compound  symmetry  case  theory  remark  result
SrYZn2  P4/mmm  (102) surface  ML-DFT-PBEsol  -  surface energy 0.86 J/m²
CuAu (101) bonded to Bi2O3 (−101)  -  -  ML-r2SCAN+rVV10 with HSE06 band edges  -  electron barrier 1.65 eV
glassy Si0.45La0.26Zr0.22Al0.07O0.898N0.624  -  -  ML-r2SCAN with HSE06's shift  a learned potential made the glass; this method failed a lab check  predicted Tauc gap 3.83 eV
Zn8InCr7F40  No. 2  -  ML-r2SCAN+U  -  shear modulus 37.3 GPa
glassy Sb50Se33S17  -  -  ML-r2SCAN+rVV10  a learned potential made the glass  formation energy -0.12 eV/atom
R-3m NaRhO2(0001) on P21/c TaON(100)  -  -  ML-r2SCAN+rVV10  this method failed a lab check  work of separation 0.91 J/m²
AgMg (110) bonded to ZrO2-terminated BaZrO3 (001)  -  -  ML-r2SCAN+rVV10 with HSE06 band edges  -  electron barrier 0.91 eV
interface of In0.3125Al0.4375Ga0.25N with Al0.9375Ga0.0625N, (0001) orientation, at the in-plane lattice constant of Al0.25Ga0.75N  -  -  ML-HSE06 with spin–orbit coupling  this method failed a lab check  hole barrier from the first layer into the second 0.70 eV
Hf2In(112) slab  No. 140  -  ML-DFT-r2SCAN  -  work function 3.89 eV
CrRu3P2(011) slab  No. 26  -  ML-DFT-PBEsol  -  work function 4.64 eV
La3PrGe3CN8O2  No. 2  -  ML-DFT-r2SCAN  without LO-TO splitting  highest zone-center phonon 2138 cm⁻¹
interface of In0.1875Ga0.8125As0.625Sb0.375 with In0.75Al0.25As0.75Sb0.25, (001) orientation, at the in-plane lattice constant of In0.625Al0.375As  -  -  ML-HSE06 with spin–orbit coupling  this method failed a lab check  hole barrier from the first layer into the second 0.09 eV
ScCo/CdSe (0001) Schottky junction  -  -  ML-DFT-r2SCAN  -  interface energy -0.58 J/m²
ZrCu5/SiGe (100) Schottky junction  -  -  ML-r2SCAN with HSE06 band edges  this method failed a lab check  electron barrier 0.44 eV
In6O11  No. 2  -  ML-r2SCAN+U  -  hole mass 7.1 m_e
Hf6RuI15  No. 229  -  ML-r2SCAN+rVV10  -  predicted band gap 0.07 eV